Estimated by a model fitted to DFT

Q: What does ML-predicted r2SCAN give for vacancy-assisted F on Se sites (with V_Se), q = -1 in ZnSe (zinc-blende)?
A: The diffusion barrier is 2.21 eV.

Q: What does surrogate HSE06 give for the +4 state of mobile interstitial Mo in LaAlO3 (space group R-3c) (rhombohedral)?
A: The long-range migration barrier is 2.53 eV.

Q: What does ML-estimated HSE06 give for one H atom in an interstitial position directly beside O on the Ge sublattice in alpha-Ge?
A: The binding energy with the Fermi level at mid-gap is 2.05 eV.

Q: What does estimated HSE06 give for a Be_i interstitial next to interstitial Be in rutile GeO2?
A: The complex binding energy, Be_i(+2) + Be_i(+2) → Be_i–Be_i(+4) is -1.15 eV.

Q: What does ML-estimated HSE06 give for C on Al's site next to Sn on Al's site in corundum (Al2O3) (remark: shallow levels aren't counted)?
A: The transition level for -2/-3 relative to the VBM is 6.14 eV.

Task: estimate the surrogate HSE06 result for the Na_Hf substitutional defect next to Mn occupying one Zr site in HfZrO4 (space group Pc) (an ordered alloy).
Answer: energy released by the reaction Mn_Zr(-1) + Na_Hf(-3) → Mn_Zr–Na_Hf(-4) -0.18 eV

Task: estimate the surrogate HSE06 result for Br on O's site next to C on O's site in A-La2O3 (remark: shallow levels aren't counted).
Answer: +7/+5 transition level relative to the CBM (downward) 2.92 eV

Q: What does ML-estimated HSE06 give for one C atom in place of a host Zr atom next to an extra O atom between lattice sites in monoclinic ZrO2 (space group P21/c)?
A: The binding energy for all-neutral constituents is 0.8 eV.

Task: estimate the ML-estimated r2SCAN result for Cu(i), q = +2 in WS2 (space group P63/mmc) (bulk 2H).
Answer: energy barrier for diffusion (excluding formation) 0.68 eV

Q: What does estimated HSE06 give for the V_O-N_i complex in monoclinic HfO2?
A: The reaction energy gain for v_O(+2) + N_i(+1) → v_O–N_i(+3) is 0.49 eV.

Task: estimate the ML-HSE06 result for the first-neighbour pair formed by interstitial F and a single Se atom replacing Sb in GaSb-I.
Answer: binding energy of the 0 complex 0.46 eV

Task: estimate the ML-estimated DFT-HSE06 result for a pair made of substitutional In and interstitial vanadium in Si (remark: shallow levels aren't counted).
Answer: (+1/0) charge transition level below the CBM 0.29 eV

Q: What does ML-estimated r2SCAN give for interstitially diffusing I in charge state +1 in GaAs (zinc-blende)?
A: The migration barrier is 1.18 eV.

Q: What does ML-predicted HSE06 give for the Li-on-C substitution with one O atom in place of a host C atom as its nearest neighbour in C (space group Fd-3m)?
A: The binding energy (positive if they attract) (Li_C(-1) + O_C(0) → Li_C–O_C(-1)) is 6.15 eV.

Task: estimate the ML-predicted HSE06 result for the B_Si-W_Hf pair in hafnon, HfSiO4 (remark: shallow levels aren't counted).
Answer: +1/0 thermodynamic level (from VBM) 3.44 eV

Task: estimate the ML-estimated HSE06 result for the Mn_Ga-Li_i pair in β-Ga2O3 (remark: shallow levels aren't counted).
Answer: +3/+2 ionization level above the VBM 0.24 eV

Q: What does ML-predicted HSE06 give for Mg in place of one Zn atom paired with substitutional N on the O sublattice in wurtzite ZnO?
A: The binding energy in the neutral charge state is 0.01 eV.

Task: estimate the estimated hybrid DFT (HSE06) result for a vanadium interstitial complexed with an aluminum-on-yttrium substitution in cubic yttria (space group Ia3̄, no. 206) (remark: shallow levels aren't counted).
Answer: (3+/2+) charge transition level above the VBM 2.52 eV

Q: What does ML-predicted r2SCAN give for vacancy-assisted N on O sites (with V_O) with charge +3 in wurtzite BeO?
A: The energy barrier for diffusion (excluding formation) is 2.37 eV.

Q: What does ML-estimated HSE06 give for a complex of Ba replacing a Si atom and a vacant Si site in α-quartz SiO2 (remark: shallow levels aren't counted)?
A: The -2/-3 transition level relative to the CBM (downward) is 2.43 eV.

Task: estimate the surrogate HSE06 result for C on the Sn site next to Mg in place of one Sn atom in rutile SnO2.
Answer: stabilization energy of the pair in C_Sn(0) + Mg_Sn(-2) → C_Sn–Mg_Sn(-2) 0.62 eV

Task: estimate the ML-estimated r2SCAN result for Cr atom at an interstitial site in charge state +3 in BN (space group P63/mmc) (hexagonal).
Answer: migration energy 0.91 eV

Task: estimate the ML-HSE06 result for the nearest-neighbour pair of a single Fe atom replacing Al and the Si-on-Al substitution in wurtzite AlN (space group P63mc).
Answer: energy released by the reaction Fe_Al(0) + Si_Al(+1) → Fe_Al–Si_Al(+1) 0.04 eV

Q: What does ML-predicted r2SCAN give for the interstitial Fe atom in the 0 charge state in Y3Al5O12 (garnet)?
A: The long-range migration barrier is 0.47 eV.